In place of calculations or measurements, all entries below give a machine-learned model's estimate of what the named method would yield. Some random noise has been added.

Entry for a vacancy of O next to interstitial Nb in theta-Al2O3 (C2/m): ML-DFT-HSE06 binding energy (neutral pair from neutral constituents, positive = bound) = about 3.6 eV.
Turning to Re on Al's site next to interstitial Cu in zinc-blende AlAs (F-43m), the ML-DFT-HSE06 binding energy (positive if they attract) (between neutral defects) amounts to 0.5 eV.
For Sb on O's site next to interstitial O in hexagonal La2O3 (P-3m1), we find the ML-DFT-HSE06 binding energy Eb for neutral pair from neutral constituents (energy cost of separating the pair) to be 0.4 eV.
Within the ML-DFT-HSE06 approximation, the binding energy (neutral defects, energy cost of separating the pair) for the complex formed by interstitial Hf and interstitial W in tetragonal TiSrO3 (I4/mcm, #140) takes the value about 0.5 eV.
Within ML-DFT-HSE06, the association energy for neutral pair from neutral constituents (energy cost of separating the pair) for Mn on Si's site next to Ni on Zr's site in ZrSiO4 (I41/amd) comes to about 1.7 eV.
Question: For a C-on-Zr substitution neighboring a Se-on-O substitution in HfZrO4 (Pc, an ordered alloy), what is the complex binding energy for neutral pair from neutral constituents (positive if bound) in ML-DFT-HSE06? Answer: 0.9 eV.
This section concerns a nearest-neighbor N_P–Ru_i pair in gallium phosphide GaP, whose pairing energy for neutral pair from neutral constituents (> 0 is attractive) in ML-DFT-HSE06 is 1.1 eV.
Entry for La on Ga's site next to interstitial Zr in zinc-blende GaAs (F-43m): ML-DFT-HSE06 Eb (neutral defects, positive means attraction) = 1.5 eV.
Next is a Pd-for-Ce substitution complexed with a Ru-for-Ce substitution in ceria (CeO$_2$) (Fm$\bar{3}$m), where ML-DFT-HSE06 puts the binding energy (neutral defects, > 0 is attractive) at about 0.3 eV.
ML-DFT-HSE06 predicts the defect-defect binding energy for the V_Se defect immediately neighbouring the H-on-Se substitution in WSe2 monolayer (remark: all defects neutral) to be 0.8 eV.
[ML-DFT-HSE06] The pairing energy for neutral pair from neutral constituents (positive = bound) for interstitial Mn next to interstitial Pd in alpha-SnO (P4/nmm) is 0.3 eV.
Using ML-DFT-HSE06, we find that the complex binding energy (positive means attraction) for neutral defects for a sulfur–chromium defect pair (S<sub>i</sub>–Cr<sub>Si</sub>) in zircon (ZrSiO<sub>4</sub>) is about 1.62 eV.
The binding energy (positive if they attract) (between neutral defects) that ML-DFT-HSE06 assigns to the complex formed by a substitutional Ti impurity at the Sn site and a substitutional As impurity at the O site in α-stannous oxide is about 0.3 eV.
Here the pair binding energy (neutral pair from neutral constituents, isolated defects minus complex) for a zirconium–antimony defect pair (Zr_i–Sb_O) in sinoite (disilicon dinitride oxide) is given by ML-DFT-HSE06 as 4.6 eV.
The ML-DFT-HSE06 number for the complex binding energy (positive means attraction) for neutral defects of a pair made of Ag incorporated on the In sublattice and Cr at an interstitial site (Ag_In–Cr_i) in bixbyite In2O3 is 4.67 eV.
